Estimated by a model fitted to DFT

4H-carborundum, (Cl_C + Li_i) complex | surrogate HSE06 | binding energy (positive if they attract) (Cl_C(-1) + Li_i(+1) → Cl_C–Li_i(0)): 1.47 eV
hafnium(IV) oxide (space group Pca2_1), (Sc_Hf + W_Hf) complex | ML-estimated HSE06 (remark: shallow levels aren't counted) | transition level above valence band (+2/+1): 0.42 eV
wurtzite aluminium nitride, (C_N + P_N) complex | ML-HSE06 (remark: shallow levels aren't counted) | transition level above valence band (+1/0): 1.66 eV
corundum (aluminum(III) oxide), (B_Al + Va_Al) complex | estimated HSE06 (remark: shallow levels aren't counted) | transition level below conduction band (+3/+2): 7.94 eV
wurtzite gallium mononitride (space group P6_3mc), (C_Ga + Nb_Ga) complex | ML-predicted HSE06 (remark: shallow levels aren't counted) | transition level above valence band (+1/0): 3 eV
alpha-quartz SiO2 (space group P3221), C on O's site next to a vacancy of Si | ML-estimated HSE06 | binding energy (positive if they attract) (Fermi level at the valence band's top): 10.2 eV
zircon-type hafnium(IV) silicate (space group I4_1/amd), interstitial Co diffusion, charge state +2 | ML-r2SCAN | migration barrier: 0.53 eV
monoclinic ZrO2 (space group P21/c), Re on Zr's site next to Si on O's site | estimated HSE06 | binding energy (positive if they attract) (Re_Zr(+1) + Si_O(+1) → Re_Zr–Si_O(+2)): 1.58 eV
beta-Si3N4 (space group P63/m), Na on Si's site next to P on Si's site | ML-predicted HSE06 (remark: shallow levels aren't counted) | transition level above valence band (-1/-2): 2.06 eV
zircon-type ZrSiO4 (space group I4_1/amd), interstitial Sn diffusion, charge state 0 | estimated r2SCAN | migration barrier: 0.38 eV
α-quartz germanium(IV) oxide (space group P3_121), (Hf_Ge + Mg_Ge) complex | ML-HSE06 | binding energy (positive if they attract) (Hf_Ge(0) + Mg_Ge(-1) → Hf_Ge–Mg_Ge(-1)): 0.55 eV
ordered zinc blende In0.5Ga0.5As (space group P-4m2), interstitial Y diffusion, charge state +3 | ML-predicted r2SCAN | migration barrier: 1.29 eV